## Mg3CaHf4O12 (C2/m, No. 12)
ML-DFT-r2SCAN results
remark: without LO-TO splitting
ω_max(Γ): 745 cm⁻¹